# Values estimated by a neural network for real and hypothetical materials

ML-DFT (r2SCAN) gives LaPt5 on a BAs (001) substrate an areal energy density of the interface of 0.44 J m⁻².
ML-r2SCAN+rVV10 with HSE06 band edges gives Fd-3m CoAl2O4(100) on F-43m BeTe(110), fit 3 a valence band step from BeTe to CoAl2O4 of -2.44 eV.
ML-r2SCAN+rVV10 predicts that Pb4InTe5 (space group C2/m, #12) has an estimated band gap E_g of 0.00 eV.
ML-HSE06 + spin-orbit coupling gives In0.3125Al0.6875As/MgS0.3125Se0.6875 on In0.75Al0.25As(001) (remark: this method failed a lab check) a valence band step from MgS0.3125Se0.6875 to In0.3125Al0.6875As of 1.71 eV.